Calculated results with some random noise added

approximate HSE06 run on 4H-silicon carbide (space group P63mc, #186), defect pair of substitutional Al on the Si site and substitutional Be on the Si site finished: E(-2/-3) - E_VBM = 0.97 eV
approximate HSE06 run on m-hafnium oxide, defect pair of substitutional Sr on the Hf site and the Li interstitial (remark: at or just beyond a band edge in HSE06) finished: E(-1/-2) - E_VBM = 5.34 eV
approximate HSE06 run on silicon, defect pair of substitutional As and substitutional Pt finished: E(+1/0) - E_VBM = 0.68 eV
approximate HSE06 run on tetragonal strontium titanate (space group I4/mcm, #140), substitutional Al on the Ti site (remark: sensitive to the host's soft mode; the perfect host can distort, which the reference lacks) finished: E(+1/-1) - E_VBM = 0.55 eV
approximate HSE06 run on β-gallium oxide (space group C2/m, #12), defect pair of substitutional Al on the Ga site and a vacant Ga site (remark: the host may rearrange around Al_Ga–v_Ga(-2); Al_Ga–v_Ga can rearrange into a lower defect) finished: E(-1/-2) - E_VBM = 2.38 eV
approximate HSE06 run on monoclinic ZrO2 (space group P21/c), vacancy of O next to a vacancy of O finished: E(-1/-2) - E_VBM = 4.99 eV
approximate HSE06 run on low quartz (silica), defect pair of substitutional Ga on the Si site and substitutional Mg on the Si site (remark: Ga_Si–Mg_Si(-3) may not be converged) finished: E(-2/-3) - E_VBM = 4.94 eV
approximate HSE06 run on α-alumina (space group R-3c, #167), defect pair of substitutional Hf on the Al site and the H interstitial finished: E(-1/-2) - E_VBM = 8.12 eV
approximate HSE06 run on rutile tin dioxide (space group P42/mnm, #136), substitutional Mg on the Sn site (remark: the host may rearrange around Mg_Sn(+1)) finished: E(+1/0) - E_VBM = 0.45 eV
approximate HSE06 run on HZO (space group Pc, #7), substitutional Y on the Zr site, alloy in an ordered configuration (remark: the host may rearrange around Y_Zr(+1)) finished: E(+1/0) - E_VBM = 0.64 eV
approximate HSE06 run on gallium arsenide, defect pair of substitutional Si on the Ga site and substitutional Sn on the Ga site (remark: at or just beyond a band edge in HSE06) finished: E(+2/+1) - E_VBM = 0.93 eV
approximate HSE06 run on Si2N2O (space group Cmc21), B on Si's site finished: acceptor ionization energy (0/-1) = 0.92 eV
approximate HSE06 run on rhombohedral LaAlO3 (space group R-3c), La vacancy finished: E(+2/+1) - E_VBM = 0.1 eV
approximate HSE06 run on InGaZnO4 (space group P2/m), Li on Zn's site, an ordered alloy finished: acceptor ionization energy (0/-1) = 0.31 eV
approximate HSE06 run on wurtzite AlN (space group P63mc), Si on Al's site next to a vacancy of Al finished: E(+1/0) - E_VBM = 1.24 eV
approximate HSE06 run on beta-Si3N4 (space group P63/m), Mg on Si's site finished: E(-1/-2) - E_VBM = 1.59 eV
approximate HSE06 run on C-type yttrium oxide, defect pair of substitutional Zr on the Y site and a vacant O site finished: E(+2/+1) - E_VBM = 3.81 eV
approximate HSE06 run on cubic diamond (carbon), defect pair of substitutional Ge and substitutional O finished: E(+1/0) - E_VBM = 2.11 eV
approximate HSE06 run on zircon (ZrSiO4), defect pair of substitutional Al on the Si site and substitutional N on the O site (remark: the host may rearrange around Al_Si–N_O(+2)) finished: E(+3/+2) - E_VBM = 2.26 eV
approximate HSE06 run on 2H-WSe2 (space group P63/mmc), Mo on W's site next to a vacancy of W (remark: at or just beyond a band edge in HSE06) finished: E(+1/0) - E_VBM = -0.21 eV
approximate HSE06 run on bixbyite In2O3 (space group Ia-3), Zn on In's site next to a vacancy of In (remark: the host may rearrange around Zn_In–v_In(0)) finished: acceptor ionization energy (0/-1) = 1.1 eV
approximate HSE06 run on 2H-molybdenum disulfide (space group P63/mmc, #194), defect pair of substitutional P on the S site and a vacant S site finished: acceptor ionization energy (0/-1) = -0.34 eV